Learned estimates of DFT results

ML-r²SCAN predicts that a Fe3Ca gate on amorphous HfSiO4 (remark: a learned potential made the glass) has an unrelaxed W_sep of 2.01 J m-2.
ML-r²SCAN gives a crystalline IrW gate on amorphous HfO2 (remark: a learned potential made the glass) an unrelaxed W_sep of 2.91 J m-2.
ML-r²SCAN predicts that a BeCa gate on amorphous SiO2 (remark: a learned potential made the glass) has an unrelaxed W_sep of 2.80 J m-2.
ML-r²SCAN gives a Rh3Be gate on amorphous ZrO2 (remark: a learned potential made the glass) an unrelaxed W_sep of 2.24 J m-2.
ML-r²SCAN gives a crystalline WZr gate on amorphous Al2O3, with 7 interfacial O atoms per nm² (remark: a learned potential made the glass) an unrelaxed W_sep of 2.47 J m-2.
ML-r²SCAN gives crystalline Nb3Al on amorphous ZrO2 (remark: a learned potential made the glass) an unrelaxed W_sep of 3.10 J m-2.
ML-r²SCAN gives Mg3Sn on amorphous ZrO2 (remark: a learned potential made the glass) an unrelaxed W_sep of 1.93 J m-2.
ML-r²SCAN predicts that a Cd3Hf gate on amorphous Al2O3, with 4.5 interfacial O atoms per nm² (remark: a learned potential made the glass) has an unrelaxed W_sep of 2.78 J m-2.